# Approximate values from a learned model for possibly hypothetical materials (not calculations)

[ML-r2SCAN meta-GGA] AsFeO6V(102) surface (P-42m): surface energy = 0.73 J/m2